Machine-learning estimates for known or invented materials (not first-principles results)

RbN₃(100) (I4/mcm) covered by YGa₂(0001) (P6/mmm)
functional: ML-r2SCAN+rVV10 with HSE06 band edges
remark: this method failed a lab check
hole barrier: 4.45 eV

BP(110) (F4̄3m) covered by Mo(110) (Im3̄m)
functional: ML-r2SCAN+rVV10 with HSE06 band edges
remark: this method failed a lab check
hole barrier: 0.90 eV

RbTbSe₂(101̄4) (R3̄m) covered by Nd(0001) (P6₃/mmc)
functional: ML-r2SCAN+rVV10 with HSE06 band edges
remark: this method failed a lab check; 4f levels left out
hole barrier: 2.34 eV

P6/mmm YGa2(10-11) on Fm-3m LiH(100)
functional: ML-r2SCAN+rVV10 with HSE06 band edges
remark: this method failed a lab check
hole barrier: 2.43 eV

P42/n Zr3Ge(100) on Cmcm NaAlF4(010)
functional: ML-r2SCAN+rVV10 with HSE06 band edges
remark: this method failed a lab check
hole barrier: 7.78 eV

P6422 TaSi2(10-10) on P-3m1 CaZn2P2(0001)
functional: ML-r2SCAN+rVV10 with HSE06 band edges
remark: this method failed a lab check
hole barrier: 0.70 eV

La₃TaO₇(001) (Cmcm) covered by MoGe₂(001) (Pnma)
functional: ML-r2SCAN+rVV10 with HSE06 band edges
remark: this method failed a lab check
hole barrier: 3.27 eV

Fm-3m PtIn2(111) on R-3m KSmS2(0001)
functional: ML-r2SCAN+rVV10 with HSE06 band edges
remark: this method failed a lab check; 4f levels left out
hole barrier: 0.49 eV

PbBrF(001) (P4/nmm) covered by Ru(101̄0) (P6₃/mmc)
functional: ML-r2SCAN+rVV10 with HSE06 band edges
remark: this method failed a lab check
hole barrier: 2.71 eV

I41/amd YSi2(001) on P42/mnm SnO2(100), fit 2
functional: ML-r2SCAN+rVV10 with HSE06 band edges
remark: this method failed a lab check
hole barrier: 3.36 eV

ZnCN₂(110) (I4̄2d) covered by Rh(110) (Fm3̄m)
functional: ML-r2SCAN+rVV10 with HSE06 band edges
remark: this method failed a lab check
hole barrier: 2.22 eV

BeS(110) (F4̄3m) covered by Co₂FeAl(100) (Fm3̄m)
functional: ML-r2SCAN+rVV10 with HSE06 band edges
remark: this method failed a lab check
hole barrier: 2.44 eV

CaO(100) (Fm3̄m) covered by HfN(100) (Fm3̄m)
functional: ML-r2SCAN+rVV10 with HSE06 band edges
remark: this method failed a lab check
hole barrier: 4.53 eV

TiO₂(101) (I4₁/amd) covered by Hf₂S(0001) (P6₃/mmc), fit 2
functional: ML-r2SCAN+rVV10 with HSE06 band edges
remark: this method failed a lab check
hole barrier: 3.52 eV

BaSe(100) (Fm3̄m) covered by VN(100) (Fm3̄m)
functional: ML-r2SCAN+rVV10 with HSE06 band edges
remark: this method failed a lab check
hole barrier: 1.76 eV

BAs(111)A (F4̄3m) covered by Ti(0001) (P6₃/mmc), fit 3
functional: ML-r2SCAN+rVV10 with HSE06 band edges
remark: this method failed a lab check
hole barrier: 0.85 eV